These calculated values have been blurred a little, so none is exact

* monoclinic HfO2 in P21/c, Nb atom occupying a Hf site paired with a vacant O site: approximate HSE06 transition level for 0/-1 relative to the VBM 4.52 eV
* orthorhombic Si2N2O, O vacancy paired with C occupying one N site at nearest-neighbour distance: approximate HSE06 (remark: at or just beyond a band edge in HSE06) ε(-2/-3) above the valence band maximum 6.67 eV
* 4H-SiC, As on the Si site next to a F_C substitution: approximate HSE06 (remark: at or just beyond a band edge in HSE06) position of the 0/-1 level above the VBM 3.17 eV
* ZB GaAs, Cu on the Ga site: approximate HSE06 0/-1 ionization level above the VBM 0.47 eV
* α-quartz SiO2 in P3221, nearest-neighbour configuration of a single Al atom replacing Si and one Mg atom in place of a host Si atom: approximate HSE06 (remark: the host may rearrange around Al_Si–Mg_Si(+1); the host may rearrange around Al_Si–Mg_Si(0)) energy of the +1/0 transition above the valence band top 1.13 eV
* diamond cubic Si, 1NN complex of Pt substituting for Si with the Ga_Si substitutional defect: approximate HSE06 E(+1/0) − E_VBM 0.46 eV